Properties predicted by machine learning for possibly hypothetical materials (not first-principles results).

ML-r²SCAN predicts that C$_{2}$Zr (space group I4/mmm, No. 139) has a lowest plasmon of 7.4 eV.

ML-r²SCAN predicts that Mo$_{4}$RhTa$_{4}$ (space group I4/mmm, No. 139) has a lowest plasmon of 14.9 eV.

ML-r²SCAN gives Mg5W (space group Cmmm) a lowest plasmon of 12.4 eV.

ML-r²SCAN gives Ag$_{2}$Mg$_{3}$Pd$_{3}$Pt (space group P$\bar{6}$2m, No. 189) a lowest plasmon of 10.5 eV.

ML-r²SCAN predicts that Ca$_{3}$Sr$_{2}$Zn$_{4}$ (space group P2$_{1}$/c, No. 14) has a lowest plasmon of 9.8 eV.

ML-r²SCAN predicts that InRh$_{4}$Sb$_{3}$Y$_{2}$ (space group P$\bar{4}$m2, No. 115) has a lowest plasmon of 15.6 eV.

ML-r2SCAN+rVV10 gives Mg$_{6}$RuS$_{11}$Ta$_{3}$ (space group Cccm, No. 66) a lowest plasmon of 15.8 eV.

ML-r²SCAN predicts that Ca2PdAg (space group Fm-3m) has a lowest plasmon of 9.0 eV.